Surrogate-model predictions

## baddeleyite-type hafnium(IV) oxide, complex formed by iodine at the oxygen position and titanium at the hafnium position
estimated HSE06 results
remark: shallow levels aren't counted
transition level ε(2-/3-) measured from the VBM: 5.68 eV